ML-r2SCAN gives P3ScY2 in I4/mmm, tetragonal a shear modulus of 65 GPa.

an ML model of a dielectric-dependent hybrid + spin-orbit coupling predicts that Y0.5Bi0.5Al0.25In0.75O3/SrZr0.75Hf0.25O3 on SrHfO3(001) (remark: this method failed a lab check) has a hole barrier from the first layer into the second of 1.2 eV.

ML-r²SCAN+rVV10 gives fluorite CaF2(111) on top of tetragonal PdSe(100) (remark: this method failed a lab check) a work of separation of 0.3 J/m².

ML-r²SCAN+rVV10 gives a-Si0.57Zr0.22Ba0.21O1.79 (remark: a learned potential made the glass) a formation energy of -3.2 eV/atom.

ML-r2SCAN predicts that amorphous Nb52Sn32Ta16 oxide (remark: a learned potential made the glass) has a static dielectric constant of 18.

ML-r²SCAN with HSE06 band edges predicts that the strontium self-interstitial in Ba5O6Sr in C2/m, monoclinic (in the growth that favours it most) (remark: further charges may be stable) has a formation energy with Fermi level in mid gap of 1.2 eV.

ML-RPBE gives the (110) surface of LiAu2 in I4/mmm an adsorption energy of N by RPBE of 2.2 eV.

ML-r²SCAN with HSE06 band edges predicts that rhodium on the tellurium site in CuGaSTe in Cc, monoclinic (in the growth that favours it most) (remark: further charges may be stable) has a formation energy with Fermi level in mid gap of 2.1 eV.

ML-HSE06 + spin-orbit coupling gives the GaAs/In0.0625Al0.5625Ga0.375As interface, pseudomorphic on GaAs(001) (remark: this method failed a lab check) an electron barrier from the first layer into the second of 0.3 eV.

ML-r2SCAN gives a F12Ga5H6O6Sc(01-12) slab in P-3, trigonal an ionization energy of 8.4 eV.

ML-HSE06 + spin-orbit coupling gives the Al0.6875In0.3125P/Ga0.375Al0.625As interface, pseudomorphic on GaAs(110) (remark: this method failed a lab check) an electron barrier from the first layer into the second of 0.3 eV.

ML-r²SCAN+rVV10 gives two-layer Ni2SbSe2 (remark: this method failed a lab check) a work of separation of 0.49 J/m².

ML-r²SCAN+rVV10 predicts that amorphous Hf51Al30Ti19 oxide (remark: a learned potential made the glass) has a Young's modulus of 148 GPa.

ML-G0W0 with spin-orbit coupling gives BeCd7Cs2P6 in P-1, triclinic a predicted band gap of 1.2 eV.

ML-r²SCAN+rVV10 gives a-Ta0.32Ti0.29Al0.24Pb0.15O1.89 (remark: a learned potential made the glass) a Young's modulus of 88 GPa.

ML-r2SCAN gives the crystalline TaWC2–amorphous HfO2 interface, with 4.5 O/nm² at the interface (remark: a learned potential made the glass) a unrelaxed work of separation of 3.0 J/m².

ML-r2SCAN predicts that Cu16Se7 in I-43m, cubic has a mean linear thermal expansion at 300 K of 19 ppm/K.

ML-r2SCAN predicts that In15Mg2Pt2Zn10 in P42/m, tetragonal has a shear modulus of 17 GPa.

ML-r²SCAN+rVV10 gives a-Ga0.58Sn0.22Al0.2O1.61 (remark: a learned potential made the glass) a density of 5.3 g/cm³.

ML-r2SCAN gives an Al8Hf2Ni(1 0 0) slab in P4/mmm, tetragonal a work function of 4.4 eV.

ML-HSE06 + spin-orbit coupling gives GaAs0.3125P0.6875/GaP0.5Sb0.5 on GaAs(001) (remark: this method failed a lab check) a hole barrier from the first layer into the second of -0.6 eV.

ML-r²SCAN, quasi-harmonic to first order gives MgAu3 in P63/mmc a mean linear thermal expansion at 300 K by r2SCAN of 18 10⁻⁶/K.

an ML model of a dielectric-dependent hybrid + spin-orbit coupling predicts that the LaGaO3/AgSbO3 interface, pseudomorphic on Ba0.5Pb0.5SnO3(001) (remark: this method failed a lab check) has a hole barrier from the first layer into the second of -0.6 eV.

ML-r2SCAN predicts that AuPd3Y2 in Fmmm, orthorhombic has a predicted band gap of 0.0 eV.

ML-HSE06 predicts that O12Sn4TiZr3 in P1, triclinic has a predicted band gap of 3.0 eV.

ML-r2SCAN predicts that a-Si0.52Ta0.36La0.07Al0.05O2.12 (remark: a learned potential made the glass) has a predicted gap with tail states of 3.9 eV.

ML-r2SCAN gives a dilute S impurity in Pt (platinum) in Fm-3m, cubic a heat of solution from its element of 1.8 eV.

ML-r²SCAN, from the Fermi surface predicts that Ge2OsSr in Pnma, orthorhombic has a mean plasma frequency of 2.3 eV.

ML-r²SCAN+rVV10 predicts that Ag2ScSbO5 in Imm2 has a formation energy of -1.7 eV/atom.

ML-r2SCAN predicts that a GeOSe(1 1 0) slab in C2, monoclinic has a surface energy of 0.4 J/m2.

ML-r²SCAN+D3 predicts that amorphous Ga41As6Se38Te15 (remark: a learned potential made the glass) has a predicted gap without tail states of 1.7 eV.

ML-r2SCAN predicts that a BaMgNa2O8P2(0001) slab in P-3, trigonal (from the bulk band edges) has an ionization energy of 5.7 eV.